hexagonal AuPtDy in #189; ML-r²SCAN; bare plasma frequency ω_pl: 3.69 eV
tetragonal In3ZnMg12 in #123; ML-r²SCAN; bare plasma frequency ω_pl: 7.15 eV
orthorhombic Al2GaIrSc3Ge2 in #38; ML-r²SCAN; bare plasma frequency ω_pl: 2.70 eV
tetragonal Ba2YZn2SiPd4 in #107; ML-r²SCAN; bare plasma frequency ω_pl: 3.45 eV